Machine-learning estimates, not calculations

Crystal & Method & Remark & Work of separation [J/m²] \\
\hline
I4/mcm Ta2Ni(101) on Fd-3m Ge(100) & ML-r²SCAN+rVV10 & this method failed a lab check: work of separation & 3.49 \\
Fm-3m Rh2P(110) on P-6m2 MoC(10-10) & ML-r²SCAN+rVV10 & - & 3.72 \\
Pm-3m SrHg(111) on P6/mmm ZrB2(10-11) & ML-r²SCAN+rVV10 & - & 1.81 \\
Na(110)/Zr-terminated aluminium diboride-structured ZrB₂(0001) & ML-r²SCAN+rVV10 & this method has passed no lab check, and failed one on pairs that react & 1.3 \\
film of P6/mmm TaB₂(0001) on P6₃mc ZnO(101̄0) & ML-r²SCAN+rVV10 & this method failed a lab check: work of separation & 3.29 \\
Pm-3m TmTl(100) on Pbca ZnAs(100) & ML-r²SCAN+rVV10 & this method failed a lab check: work of separation & 2.34 \\
film of Pnma Sr₃GeO(100) on Pnma YAlO₃(100) & ML-r²SCAN+rVV10 & - & 1.16 \\
film of P4₂/nmc HfO₂(101) on I4/mmm BaO₂(110) & ML-r²SCAN+rVV10 & - & 0.85 \\
P63/mmc Ta2GaC(0001) on F-43m CdTe(110) & ML-r²SCAN+rVV10 & this method failed a lab check: work of separation & 2.02 \\
film of P6₃/mmc Hf(101̄1) on I4/mmm Gd₂BiO₂(101) & ML-r²SCAN+rVV10 & - & 2.77 \\
film of P6₃/mcm Mn₅Ge₃(101̄0) on Cmcm NiB(110) & ML-r²SCAN+rVV10 & - & 2.89 \\
Fm-3m DyH2(110) on R-3 ZnSnF6(01-12) & ML-r²SCAN+rVV10 & this method failed a lab check: work of separation & 2.91 \\
film of P6/mmm AlB₂(0001) on F4̄3m ZnS(110) & ML-r²SCAN+rVV10 & this method failed a lab check: work of separation & 0.62 \\
film of I4₁md NbAs(001) on P6₃/mmc Cr₂AlC(0001) & ML-r²SCAN+rVV10 & - & 5.06 \\
film of I4/mcm Ta₂Si(211) on P6̄m2 WN(101̄0) & ML-r²SCAN+rVV10 & - & 3.1 \\
film of P3̄m1 ZrTe₂(0001) on Fm3̄m K₂PtCl₆(100) & ML-r²SCAN+rVV10 & this method failed a lab check: work of separation & 0.16 \\